{"compound": "Cd2Hg2MgTe5", "space_group": "R3m", "method": "ML-r²SCAN+rVV10", "electron effective mass [m_0]": 0.069}